| Formula | Symmetry | System | Method | Remark | Result |
|---|---|---|---|---|---|
| orthorhombic Ge2(PO4)(OH) | Pnnm, orthorhombic | - | ML-r2SCAN+U and HSE06 | - | strongest infrared line's intensity 1609 km/mol |
| orthorhombic MgNb3Au2 | Cmmm, orthorhombic | - | ML-DFT-r2SCAN | - | interband ε2 (1 eV) 41 |
| orthorhombic Li5Ca2Ni3In5O15 | Cmcm, orthorhombic | - | ML-DFT-r2SCAN | - | magnetisation 0.00 T |
| monoclinic BaAl2Ni5Sn2Pt12Au | P2/m, monoclinic | - | ML-DFT-r2SCAN | - | rms Fermi velocity 3.4 ×10⁵ m/s |
| monoclinic aluminum sulfide | Cc, monoclinic | S_i, in the growth limit that most favours this defect | ML-r2SCAN with HSE06 band edges | further charges may be stable | formation energy with Fermi level at valence band top (charge +1) 0.8 eV |
| Na3La8Pt4PbI5 | P1 | - | ML-r2SCAN+rVV10 | - | mean sound speed 1.7 km/s |
| monoclinic NdSi23SnGe23 | P2/m, monoclinic | - | ML-DFT-r2SCAN | probably metallic, and in good metals electrons carry most of the heat | minimum lattice thermal conductivity 0.9 W/(m K) |
| orthorhombic Au4H6CuO5 | Pmn2_1, orthorhombic | - | ML-r2SCAN+rVV10 | - | estimated gap slope with log volume 1.0 eV |
| orthorhombic SrCrZrO6 | Pnna, orthorhombic | - | ML-DFT-r2SCAN | - | highest phonon frequency 902 cm-1 |
| triclinic K3LiCaCl6 | P-1, triclinic | - | ML-r2SCAN with spin–orbit coupling | - | r2SCAN gap with the coupling 6.1 eV |
| tetragonal TiAl24Ga7 | P4/mbm, tetragonal | - | ML-DFT-r2SCAN | - | transverse sound speed 2.6 km/s |
| orthorhombic Zn4Fe4Ni8CN3 | Imm2, orthorhombic | - | ML-DFT-r2SCAN | - | cohesive energy 4.3 eV/atom |
| Na2PbBi2O6 | C2/m | - | ML-DFT-r2SCAN | - | estimated least direct gap with spin-orbit coupling 1.7 eV |
| triclinic Zr3V2Fe3O14 | P-1, triclinic | - | ML-r2SCAN+U | - | largest atomic moment 4 μB |
| tetragonal Sr2CaCu4Sb3 | P-4m2, tetragonal | - | ML-DFT-r2SCAN | - | permittivity at 633 nm (ε2) 14 |
| triclinic MnInHfSe2S | P-1, triclinic | - | ML-r2SCAN shifted to the HSE06 gap | - | efficiency of an ideal solar cell 0.5 μm thick by direct absorption 22 % |
| Cu3BS4 | I-42m | - | ML-DFT-r2SCAN | - | Young's modulus 101 GPa |
| ScYTeO6 | P-31c | - | ML-r2SCAN shifted to the HSE06 gap | - | birefringence at 589 nm 0.07 |
| tetragonal MoAlIr6 | P4/mmm, tetragonal | - | ML-DFT-r2SCAN | - | resistivity times mean free path along best axis 11 ×10⁻¹⁶ Ω m² |
| tetragonal Sr3La9Mn16In4 | P4/mmm, tetragonal | - | ML-DFT-r2SCAN | - | hydrostatic bulk modulus 41 GPa |
| monoclinic Ta2MoSe6 | C2/m, monoclinic | - | ML-DFT-HSE06 | - | estimated band gap with spin-orbit coupling 0.0 eV |
| Ni4GaGe4 | I4/mmm | - | ML-DFT-r2SCAN | - | elastic constant (C12) 98 GPa |
| monoclinic BaMoO3(SeO3) | P2_1/c, monoclinic | - | ML-DFT-r2SCAN | - | estimated gap slope with log volume 0.6 eV |
| triclinic RbCr2F12 | P1, triclinic | - | ML-r2SCAN+rVV10 | - | elastic constant (C11) 21 GPa |